Calculated results with some random noise added

Q: What does approximate DFT-HSE06 give for a H–Si defect pair (H_i–Si_Hf) in monoclinic hafnium dioxide?
A: The binding energy (positive if they attract) (Si_Hf(0) + H_i(-1) → Si_Hf–H_i(-1)) is 1.94 eV.